ML estimates for materials that may not exist (not calculations).

ML-r²SCAN run on La₂Au₃Ga₅ (#72) finished: B_0 = 95 GPa
ML-r2SCAN+rVV10 run on amorphous Si42B26Nb27N5 at 2.240 g/cm³ (remark: a learned potential made the glass) finished: Young's modulus E = 162 GPa
ML-r2SCAN+U run on NaY₂VO₆ (#44) finished: electron effective mass m* = 7.7 m_e
an ML model of the study of a defect (r2SCAN, against HSE06's band edges) run on Ag3Sn2Ge3P6 (I-43m), interstitial Se (remark: further charges may be stable) finished: E_form (mid-gap Fermi level, growth conditions favoring the defect) = 1.80 eV
ML-r2SCAN+rVV10 run on rhombohedral RbErS₂(101̄4)/hexagonal MoTe₂(0001) (remark: this method failed a lab check) finished: work per unit area to separate the interface into two free surfaces = 0.32 J m⁻²
ML-r2SCAN+rVV10 run on La₆Zr₃TeSe₂ (#12) finished: enthalpy of formation = -0.92 eV/atom
ML-r²SCAN run on Nb₆PbSi (#210) finished: intraband plasma frequency = 2.86 eV
ML-r2SCAN and r2SCAN+rVV10 run on NbOAt₃ (#5) finished: high-frequency relative permittivity = 8.1